Surrogate-model predictions

crystal & symmetry & system & functional & remark & result \\
\hline
zinc blende Si0.5Ge0.5 & - & Ca atom occupying a Si lattice site complexed with interstitial Be, chemically ordered alloy & ML-DFT-HSE06 & - & pairing energy (Ca_Si^2- + Be_i^0 → (Ca_Si-Be_i)^2-, > 0 is attractive) 0.39 eV \\
zinc blende InP & F-43m & Mo atom occupying an In lattice site complexed with an O atom occupying a P lattice site & surrogate DFT-HSE06 & - & pairing energy (Mo_In^+ + O_P^+ → (Mo_In-O_P)^2+, > 0 is attractive) 0.28 eV \\
beta-Ga2O3 & - & Sn atom occupying a Ga lattice site complexed with interstitial Cu & ML-DFT-HSE06 & - & pairing energy (Sn_Ga^+ + Cu_i^2+ → (Sn_Ga-Cu_i)^3+, > 0 is attractive) -0.85 eV \\
monoclinic HfO2 & - & native Hf interstitial complexed with a native O interstitial & surrogate DFT-HSE06 & - & pairing energy (neutral defects, > 0 is attractive) 5.92 eV \\
monoclinic O2Zr & P2_1/c & As atom occupying a Zr lattice site complexed with a Si atom occupying a Zr lattice site & ML-predicted DFT-HSE06 & - & pairing energy (As_Zr^- + Si_Zr^0 → (As_Zr-Si_Zr)^-, > 0 is attractive) 0.51 eV \\
zinc blende TeZn & - & interstitial Au (Au_i) diffusion, charge state +1 & ML-estimated DFT-r2SCAN & - & migration barrier 0.38 eV \\
zinc blende CdTe & F-43m & Br atom occupying a Te lattice site complexed with a Ga atom occupying a Cd lattice site & ML-predicted DFT-HSE06 & - & pairing energy (E_F at the VBM, > 0 is attractive) -0.32 eV \\
quartz (O2Si) & P3_221 & Ga atom occupying a Si lattice site complexed with a Se atom occupying an O lattice site & ML-estimated DFT-HSE06 & - & pairing energy (E_F at the CBM, > 0 is attractive) 0.52 eV \\
diamond-cubic Ge & Fd-3m & O on Ge's site next to interstitial Na & surrogate DFT-HSE06 & shallow levels aren't counted & trap level E_t − E_v (+/0) 0.42 eV \\
c-Si & - & O on a lattice site complexed with interstitial Cu & ML-estimated DFT-HSE06 & - & pairing energy (E_F at midgap, > 0 is attractive) 1.04 eV \\
rutile O2Sn & - & interstitial Si (Si_i) diffusion, charge state +2 & ML-predicted DFT-HSE06 & - & migration barrier 1.11 eV \\
ordered Hf0.5Zr0.5O2 & Pc & O on the Zr site complexed with a vacancy on the Zr sublattice, chemically ordered alloy & surrogate DFT-HSE06 & - & pairing energy (O_Zr^4- + V_Zr^4- → (O_Zr-V_Zr)^8-, > 0 is attractive) -1.03 eV \\
α-SnO & P4/nmm & Al on Sn's site next to B on Sn's site & ML-DFT-HSE06 & - & pairing energy (neutral defects, > 0 is attractive) 0.47 eV \\
CaF2 & Fm-3m & Na on Ca's site next to W on Ca's site & estimated DFT-HSE06 & shallow levels aren't counted & trap level E_t − E_v (0/-) 7.1 eV \\
beta-N4Si3 & P6_3/m & P atom occupying a N lattice site complexed with a native N interstitial & ML-estimated DFT-HSE06 & - & pairing energy (E_F at the CBM, > 0 is attractive) -0.03 eV \\
diamond-cubic C & - & interstitial Hf (Hf_i) diffusion, charge state +2 & ML-DFT-HSE06 & - & migration barrier 2.98 eV \\